Surrogate-model predictions

Compound	Method	Separation work [J/m^2]
monoclinic lanthanum vanadate (010) on top of tetragonal InGaP2(112) [zincblende (110)]	ML-estimated r2SCAN+rVV10	0.84
tetragonal copper dialuminide (110) on top of hexagonal vanadium diboride (10-11)	ML-estimated r2SCAN+rVV10	2.33